Machine-learning estimates, not calculations

surrogate hybrid DFT (HSE06) predicts that diffusion of interstitial platinum in ordered crystalline IGZO (net charge 0) has a migration barrier of 1.28 eV.

surrogate DFT (r2SCAN) predicts that diffusion of interstitial indium in anatase titanium dioxide (singly positive) has a migration barrier of 0.86 eV.

surrogate DFT (r2SCAN) gives diffusion of interstitial platinum in zincblende gallium antimonide (singly positive) a migration barrier of 0.4 eV.

estimated DFT (r2SCAN) predicts that migration of the W_Ga–V_Ga pair in zincblende gallium arsenide (doubly negative) has a migration barrier of 2.18 eV.